Surrogate-model predictions

When hexagonal Zr(0001)/trigonal BaMg₂P₂(0001) is calculated with estimated r²SCAN+rVV10 (remark: this method failed a lab check: work of separation), the work of separation is 1.64 J m-2. When hexagonal Dy(101̄0)/tetragonal ZnP₂(001) is calculated with estimated r²SCAN+rVV10 (remark: this method failed a lab check: work of separation), the work of separation is 2.28 J m-2. When kagome CoSn(101̄0)/α-BiNbO₄(110) is calculated with estimated r²SCAN+rVV10 (remark: this method failed a lab check: work of separation), the work of separation is 1.42 J m-2. We ran estimated r²SCAN+rVV10 on orthorhombic YGe₃(001)/hexagonal SrIn₂P₂(0001) (remark: this method failed a lab check: work of separation) and found that its work of separation is 2 J m-2. We ran estimated r²SCAN+rVV10 on tetragonal W₂B(101)/B2 ErMg(100) and found that its work of separation is 3.73 J m-2. We ran estimated r²SCAN+rVV10 on CuZn(110) on Mo-ended Mo2B(001) (CuAl2 structure) (remark: this method has passed no lab check, and failed one on pairs that react) and found that its work of separation is 3.71 J m-2. When orthorhombic Pd₇Se₄(010)/monoclinic Ni₅Ge₃(110) is calculated with estimated r²SCAN+rVV10, the work of separation is 2.8 J m-2. When L21 Co₂FeAl(110)/cubic RbGeI₃(100) is calculated with estimated r²SCAN+rVV10 (remark: this method failed a lab check: work of separation), the work of separation is 1.49 J m-2. We ran estimated r²SCAN+rVV10 on the Ag(111)/Zr-ended SrZrO₃(010) interface (remark: this method failed a lab check: a work of adhesion's change between two substrates) and found that its work of separation is 0.89 J m-2. We ran estimated r²SCAN+rVV10 on the Ti(0001)/N-ended Ta₂N(112̄1) interface (remark: this method has passed no lab check, and failed one on pairs that react) and found that its work of separation is 4.47 J m-2. We ran estimated r²SCAN+rVV10 on Be(0001) on B-ended ScB2(0001) (aluminium diboride structure) (remark: this method has passed no lab check, and failed one on pairs that react) and found that its work of separation is 4.43 J m-2. When cubic Cu₃Au(111)/L12 VIr₃(111) is calculated with estimated r²SCAN+rVV10, the work of separation is 4.26 J m-2. We ran estimated r²SCAN+rVV10 on tetragonal TiSb₂(101)/cubic CdTe(110) (remark: this method failed a lab check: work of separation) and found that its work of separation is 0.7 J m-2. When cubic CaS(100)/cubic BaSnO₃(110) is calculated with estimated r²SCAN+rVV10, the work of separation is 0.93 J m-2. When fcc Pt(100)/rhombohedral Ga₃PO₇(112̄0) is calculated with estimated r²SCAN+rVV10 (remark: this method failed a lab check: work of separation), the work of separation is 2.02 J m-2. We ran estimated r²SCAN+rVV10 on rutile IrO₂(110)/monoclinic SrGeO₃(101̄) (remark: this method failed a lab check: work of separation) and found that its work of separation is 1.31 J m-2. We ran estimated r²SCAN+rVV10 on cubic Ge(100)/cubic ScN(100) and found that its work of separation is 0.97 J m-2. We ran estimated r²SCAN+rVV10 on P63/mmc Ti2AlN(0001) on P-3m1 La2O2Se(0001) (remark: this method failed a lab check: work of separation) and found that its work of separation is 1.92 J m-2. We ran estimated r²SCAN+rVV10 on the Sr(001)/BaWO₄(101) interface (remark: this method failed a lab check: a work of adhesion's change between two substrates) and found that its work of separation is 0.66 J m-2. When cubic InSb(111)A/cubic Rb₂S(111) is calculated with estimated r²SCAN+rVV10, the work of separation is 0.4 J m-2. We ran estimated r²SCAN+rVV10 on cubic CoGa(110)/trigonal Ta₂C(011̄1) and found that its work of separation is 3.44 J m-2. When hexagonal Nb₃Se₄(101̄0)/orthorhombic Zr₂Se(110) is calculated with estimated r²SCAN+rVV10, the work of separation is 2 J m-2. We ran estimated r²SCAN+rVV10 on Chevrel-phase Mo₃Te₄(011̄2)/cubic PdCu₃(110) and found that its work of separation is 1.47 J m-2. We ran estimated r²SCAN+rVV10 on cubic LaRu₂(100)/tetragonal PaAs₂(001) and found that its work of separation is 3.16 J m-2. When defect chalcopyrite ZnIn₂Se₄(100)/tetragonal ZnSnP₂(110) is calculated with estimated r²SCAN+rVV10, the work of separation is 0.68 J m-2. When I-42d ZnGeAs2(101) on I-42d CuInSe2(101) is calculated with estimated r²SCAN+rVV10, the work of separation is 0.85 J m-2. We ran estimated r²SCAN+rVV10 on orthorhombic CaAg(010)/hexagonal Hf(0001) and found that its work of separation is 1.92 J m-2. We ran estimated r²SCAN+rVV10 on hexagonal LaZn₅(112̄1)/tetragonal Mo₅Si₃(100) and found that its work of separation is 3.36 J m-2. We ran estimated r²SCAN+rVV10 on the AgMg(110)/corundum-structured In₂O₃(112̄0) interface (remark: this method failed a lab check: a work of adhesion's change between two substrates) and found that its work of separation is 1.75 J m-2. We ran estimated r²SCAN+rVV10 on rhombohedral LaCuO₂(011̄2)/rock-salt NaI(100) and found that its work of separation is 0.43 J m-2. When cubic TmMg(110)/orthorhombic Sr₂Si(100) is calculated with estimated r²SCAN+rVV10 (remark: this method failed a lab check: work of separation), the work of separation is 1.15 J m-2. When Pmn21 AgCd2GaS4(010) on P-3m1 Mg3Sb2(10-11) is calculated with estimated r²SCAN+rVV10, the work of separation is 0.63 J m-2.